Estimated by a model fitted to DFT

Within surrogate r2SCAN+rVV10, MoO₂ (101̄) (P2₁/c) grown on Bi₂MgO₆ (101) (P4₂/mnm) (remark: this method failed a lab check: work of separation) is found to have an ideal work of separation (W_sep) of 2.77 J/m2.

Zr₅Ge₃ (0001) (P6₃/mcm) grown on Pt (111) (Fm3̄m) was studied in surrogate r2SCAN+rVV10, where its ideal work of separation (W_sep) equals 4.7 J/m2.

Within surrogate r2SCAN+rVV10, CuGaTe₂ (110) (I4̄2d) grown on KPrS₂ (101̄4) (R3̄m) is found to have an ideal work of separation (W_sep) of 0.41 J/m2.

I4/mmm PbF4(001) on P42/mnm MgTa2O6(100) was studied in surrogate r2SCAN+rVV10, where its ideal work of separation (W_sep) equals 0.94 J/m2.

Fm-3m Rh2P(110) on I4/mmm Sr2ZnN2(001) was studied in surrogate r2SCAN+rVV10 (remark: this method failed a lab check: work of separation), where its ideal work of separation (W_sep) equals 1.52 J/m2.

Within surrogate r2SCAN+rVV10, Pd (100) (Fm3̄m) grown on Pr₂O₃ (0001) (P3̄m1) (remark: this method failed a lab check: work of separation) is found to have an ideal work of separation (W_sep) of 1.73 J/m2.

Within surrogate r2SCAN+rVV10, AlGaN₂ (100) (Pmc2₁) [wurtzite (11-20)] grown on Zn₂PN₃ (100) (Cmc2₁) is found to have an ideal work of separation (W_sep) of 4.17 J/m2.

In (110) (I4/mmm) grown on Al (111) (Fm3̄m) was studied in surrogate r2SCAN+rVV10, where its ideal work of separation (W_sep) equals 1.22 J/m2.

HfRu (111) (Pm3̄m) grown on YB₁₂ (111) (Fm3̄m) was studied in surrogate r2SCAN+rVV10, where its ideal work of separation (W_sep) equals 5.24 J/m2.

Within surrogate r2SCAN+rVV10, Ce(111) on Ta2O5(110) (B-type pentoxide structure) (remark: this method failed a lab check: a work of adhesion's change between two substrates) is found to have a separation work of 2.37 J/m2.

HfN (100) (Fm3̄m) grown on In₂Si₂O₇ (010) (C2/m) was studied in surrogate r2SCAN+rVV10 (remark: this method failed a lab check: work of separation), where its ideal work of separation (W_sep) equals 2.81 J/m2.

Within surrogate r2SCAN+rVV10, KHoS₂ (101̄4) (R3̄m) grown on CaSe (100) (Fm3̄m) is found to have an ideal work of separation (W_sep) of 1.05 J/m2.

HfC (100) (Fm3̄m) grown on MgGeP₂ (001) (I4̄2d) was studied in surrogate r2SCAN+rVV10 (remark: this method failed a lab check: work of separation), where its ideal work of separation (W_sep) equals 1.7 J/m2.

Within surrogate r2SCAN+rVV10, Yb (111) (Fm3̄m) grown on Li₂AgSb (100) (F4̄3m) (remark: this method failed a lab check: work of separation) is found to have an ideal work of separation (W_sep) of 1.36 J/m2.

Cr₅B₃ (112) (I4/mcm) grown on CaCN₂ (112̄0) (R3̄m) was studied in surrogate r2SCAN+rVV10 (remark: this method failed a lab check: work of separation), where its ideal work of separation (W_sep) equals 1.41 J/m2.

Ta₂GaC (0001) (P6₃/mmc) grown on Mo₂GaC (0001) (P6₃/mmc) was studied in surrogate r2SCAN+rVV10, where its ideal work of separation (W_sep) equals 6.75 J/m2.